Machine-learning estimates, not calculations

When a Rh(001) coating on Ta-terminated Ta₂AlC(0001) is calculated with ML-predicted r²SCAN+rVV10 (remark: this method has passed no lab check, and failed one on pairs that react), the W_sep is 6.68 J m⁻². We ran ML-predicted r²SCAN+rVV10 on tetragonal HfH₂(112) deposited on cubic AgSbF₆(110) (remark: this method failed a lab check: work of separation) and found that its W_sep is 3.49 J m⁻². When cubic AlAs(100) deposited on cubic RbF(100) is calculated with ML-predicted r²SCAN+rVV10, the W_sep is 0.91 J m⁻². When cubic K₂O(111) deposited on trigonal SrGeTeO₆(112̄2) is calculated with ML-predicted r²SCAN+rVV10, the W_sep is 0.78 J m⁻². We ran ML-predicted r²SCAN+rVV10 on trigonal Ta₂C(0001) deposited on face-centered cubic Pt(111) and found that its W_sep is 6.3 J m⁻². When P6/mmm MgB2(10-10) on P63/mcm Mn5Ge3(10-10) is calculated with ML-predicted r²SCAN+rVV10, the W_sep is 2.81 J m⁻². We ran ML-predicted r²SCAN+rVV10 on cubic ScAs(100) deposited on rhombohedral Ca₂PI(101̄4) (remark: this method failed a lab check: work of separation) and found that its W_sep is 0.58 J m⁻². When hexagonal ScB₂(0001) deposited on cubic FeNi₃(111) is calculated with ML-predicted r²SCAN+rVV10, the W_sep is 5.33 J m⁻².